| Compound | Symmetry | Case | Functional | Remark | Result |
|---|---|---|---|---|---|
| a-Al<sub>40.7</sub>La<sub>1.3</sub>O<sub>48.2</sub>N<sub>9.9</sub> | - | - | ML-DFT-r2SCAN | a learned potential made the glass | formation energy -2.77 eV/atom |
| a-Ta<sub>12.9</sub>Mg<sub>11.2</sub>Si<sub>10.8</sub>O<sub>65.1</sub> | - | - | ML-r2SCAN+rVV10 | a learned potential made the glass | density 5.11 g/cm³ |
| NaCuTe | I4<sub>1</sub>md | - | ML-DFT-r2SCAN | - | predicted band gap 0.88 eV |
| BaS(100)/NdGaO<sub>3</sub>(001) interface | - | - | ML-r2SCAN+rVV10 | this method failed a lab check | work of separation 0.76 J/m² |
| PtP<sub>2</sub>O<sub>6</sub>(210) [Pmna] covered by PbSe(111) | - | - | ML-r2SCAN+rVV10 with HSE06 band edges | - | valence offset (film less substrate) 1.65 eV |
| a-La<sub>26.9</sub>Si<sub>13.3</sub>O<sub>45.4</sub>N<sub>14.3</sub> | - | - | ML-DFT-r2SCAN | a learned potential made the glass | formation energy -2.93 eV/atom |
| monolayer arsenene/Pb(111) | - | - | ML-r2SCAN+rVV10 | - | unrelaxed work of separation 0.41 J/m² |
| monolayer PtTe<sub>2</sub>/Hf(0001) | - | - | ML-r2SCAN+rVV10 | - | unrelaxed work of separation 2.05 J/m² |
| a-In<sub>25.8</sub>Si<sub>6.2</sub>Sn<sub>3.9</sub>Zn<sub>2.7</sub>O<sub>61.5</sub> | - | - | ML-r2SCAN+rVV10 | a learned potential made the glass | formation energy -1.98 eV/atom |
| Zr<sub>7</sub>Ta<sub>7</sub>Nb<sub>4</sub>Ag<sub>2</sub> | P-1 | - | ML-DFT-r2SCAN | - | formation energy 0.05 eV per atom |
| Gd2NbRu4Au | Cmmm | neutral Nb vacancy, Nb-rich | ML-DFT-r2SCAN | - | formation energy 3.58 eV |
| HfVO<sub>4</sub> | C2/m | - | ML-HSE06, on the structure from r2SCAN+U | - | electronic permittivity 4.15 |
| Li<sub>2</sub>PtSn | F-43m | - | ML-DFT-r2SCAN | - | formation energy -0.68 eV per atom |
| Rh(001) coating on BaO-ended BaTiO<sub>3</sub>(001) | - | - | ML-r2SCAN+rVV10 with HSE06 band edges | - | electron barrier 1.50 eV |
| K<sub>3</sub>TlS<sub>2</sub>Br<sub>3</sub>Cl<sub>9</sub> | P-1 | - | ML-HSEsol | without LO-TO splitting | highest zone-center phonon frequency 469 cm⁻¹ |
| YHfCr12Re14Pt | Fdd2 | (111) surface | ML-r2SCAN+rVV10 | - | surface energy 3.07 J/m² |
| AlAs(110) covered by Xe(100) | - | - | ML-r2SCAN+rVV10 with HSE06 band edges | - | valence offset (film less substrate) -2.53 eV |
| TeSe | P3<sub>2</sub>21 | H<sub>i</sub> | an ML model of the study of a defect (r2SCAN+rVV10, against HSE06's band edges) | further charges may be stable | defect's formation energy in mid-gap, under the growth that favours it 1.58 eV |
| crystalline Nb<sub>3</sub>HfC<sub>4</sub>/a-Al<sub>2</sub>O<sub>3</sub> stack | - | - | ML-DFT-r2SCAN | a learned potential made the glass; this method failed a lab check | effective work function 3.99 eV |
| Sc<sub>4</sub>IrCu<sub>3</sub> | R-3m | - | ML-DFT-r2SCAN | - | predicted band gap 0.00 eV |
| HfMnCd<sub>3</sub>Pt<sub>3</sub>O<sub>12</sub> | Cm | temperature: 300 | ML-DFT-r2SCAN | - | mean lattice thermal conductivity with one isotope of each element at 300 K by the Boltzmann equation in r2SCAN 7.6 W/(m K) |
| (010)-oriented BaLa<sub>4</sub>Ge<sub>7</sub>Rh<sub>2</sub>S<sub>12</sub>O<sub>6</sub> surface | P-1 | from the bulk band edges | ML-DFT-r2SCAN | - | ionization potential 5.19 eV |
| (11-23)-oriented Hf<sub>3</sub>ZrPo surface | R3 | - | ML-DFT-r2SCAN | - | surface energy 1.34 J/m² |
| Hg<sub>3</sub>BeTe<sub>4</sub> | I-42m | - | ML-DFT-r2SCAN | - | mean lattice thermal conductivity with one isotope of each element at 300 K by the Boltzmann equation in r2SCAN 0.69 W/(m K) |
| YCoRuGe | F-43m | - | ML-DFT-r2SCAN | - | plasma frequency 2.09 eV |
| Gd<sub>6</sub>V<sub>2</sub>MoP<sub>2</sub>O<sub>22</sub> | R3m | neutral Va<sub>O</sub>, under oxygen-rich conditions | ML-DFT-r2SCAN | - | formation energy 4.14 eV |
| Nb<sub>5</sub>Si<sub>3</sub>/GaN(10-10) contact | - | - | ML-r2SCAN with HSE06 band edges | this method failed a lab check | electron barrier 0.90 eV |
| Li8PtO6 | R-3 | - | ML-DFT-r2SCAN | - | shear modulus 66 GPa |
| LaSe/4H-SiC(0001) contact | - | - | ML-DFT-r2SCAN | - | interface energy 2.10 J/m² |
| MgPd(111)/CaO(100) interface | - | - | ML-r2SCAN+rVV10 with HSE06 band edges | this method failed a lab check | electron barrier 2.25 eV |
| Fr<sub>4</sub>ZrS<sub>4</sub> | P-1 | - | ML-r2SCAN+rVV10 | - | hole mass 4.9 m_e |
| (1-10)-oriented C<sub>10</sub>H<sub>16</sub>N<sub>2</sub>O<sub>8</sub> surface | P-1 | - | ML-DFT-r2SCAN | - | ionization potential 6.04 eV |